Compound & Space group & System & Theory & Defect formation energy [eV] \\
\hline
tetragonal SeAg2Si2 & I4/mmm & V_Ag (q = 0), in the silver-rich limit & ML-r²SCAN & 0.20 \\
orthorhombic ZnNi3 & Pnma & V_Ni (q = 0), in the nickel-rich limit & ML-r²SCAN & 1.08 \\
PaSbO5 & Pmma & neutral Sb vacancy, Sb-rich & ML-r²SCAN & 10.73 \\
Sr2Pb3O8 & P63mc & neutral Sr vacancy, Sr-rich & ML-r²SCAN & 9.90 \\
monoclinic MgCu2GeSe2S2 & C2 & V_S (q = 0), in the sulfur-rich limit & ML-r²SCAN & 2.42 \\
rhombohedral SnIn2CoO6 & R3 & V_O (q = 0), in the oxygen-rich limit & ML-r²SCAN & 4.09 \\
orthorhombic ZnNi4C & Cmmm & V_Ni (q = 0), in the nickel-rich limit & ML-r²SCAN & 1.01 \\
tetragonal Mo3Co9As6N2 & P4/n & V_As (q = 0), in the arsenic-rich limit & ML-r²SCAN & 2.31 \\
rhombohedral Ga2Pd3S2 & R-3m & V_Pd (q = 0), in the palladium-rich limit & ML-r²SCAN & 0.99 \\
orthorhombic VFeO4 & Pnna & Vac_Fe (q = 0), in the iron-rich limit & ML-r²SCAN & 7.53 \\
Ni2B & P6222 & neutral B vacancy, B-rich & ML-r²SCAN & 1.42 \\
Mg17In10O28(O2)4 & Cm & neutral In vacancy, In-rich & ML-r²SCAN & 6.62 \\
orthorhombic Os6Co9Ti5Sc10 & Cmmm & V_Sc (q = 0), in the scandium-rich limit & ML-r²SCAN & 3.05 \\
GeZn3 & Pm-3m & neutral Ge vacancy, Ge-rich & ML-r²SCAN & -0.19 \\
orthorhombic BiLa3Se6 & Cmc2_1 & V_Se (q = 0), in the selenium-rich limit & ML-r²SCAN+rVV10 & 2.18 \\
tetragonal Ta5Ge3 & I4/mcm & V_Ge (q = 0), in the germanium-rich limit & ML-r²SCAN & 1.93 \\